Estimates, from a fitted model

# ML-estimated elastic constant C33 [GPa]; ML-estimated incompressibility [gigapascals]
EuYGe4Sb7 84 50
HoGe9N13 316 161
Fe2CuSe3 63 38.3
AlN0.97O0.03 377 211
Fe3GaO6 308 211
Mg0.4Zn0.6CO3 154 118
Ca3Te2S9 [P63/mmc] 71 35.9
AlAsS4 35.6 18.8
TmPS4 83 43.7
RbHf3FeI12Br3 24.0 12.7
HoNi2Ga2C 215 143
Al4Ir2Rh 321 196
EuCoAl 89 56
La0.02Y0.98 [No. 194] 74 40.9
CaIF [No. 129] 19.8 24.2
Tm3Tl2SiMo3 176 107
Zn0.96Mg0.04OP0.06 192 135
AlH2 51 22.4
AlRh6 [No. 191] 417 245
Nd0.85Eu0.15 44.2 24.9
Sr(HO)2 35.5 31.8
Ce0.01La0.99 [No. 194] 51 27.0
Tl1.6Ag0.4SnF6 50 33.9
K3Ni4Cl11 48.7 21.7